Surrogate-model predictions

Compound, Method, Remark, Interfacial work of separation [J/m^2]
monoclinic NbSe3(10-1) on top of cubic SrO(100), estimated r²SCAN+rVV10, this method failed a lab check: work of separation, 0.37
hexagonal Pd2Ge(10-10) on top of B2 YAg(111), estimated r²SCAN+rVV10, -, 3.2
cubic RuAl(111) on top of orthorhombic VB(010), estimated r²SCAN+rVV10, -, 5.54
tetragonal TiAl(101) on top of TaN(11-20) [P-6m2], estimated r²SCAN+rVV10, -, 4.48
hexagonal MgB2(0001) on top of cubic SrSe(100), estimated r²SCAN+rVV10, this method failed a lab check: work of separation, 0.85
fcc Rh(100) on top of orthorhombic HfSi(110), estimated r²SCAN+rVV10, -, 5.07
P-3m1 Ti2O(0001) on P6/mmm SrPd5(10-10), estimated r²SCAN+rVV10, -, 5.14
α-Cr2O3(01-12) on top of orthorhombic Ca2Ga2O5(010), estimated r²SCAN+rVV10, -, 1.8
Pm-3m MgPd(111) on F-43m ZnS(111)A, estimated r²SCAN+rVV10, this method failed a lab check: work of separation, 1.42
cubic TiN(100) on top of hexagonal PtSb(10-11), estimated r²SCAN+rVV10, -, 1.93
P-3m1 ZrTe2(0001) on P-3m1 SrMg2As2(10-11), estimated r²SCAN+rVV10, this method failed a lab check: work of separation, 0.43
tetragonal ZrSiS(001) on top of tetragonal Ta2B(001), estimated r²SCAN+rVV10, -, 3.01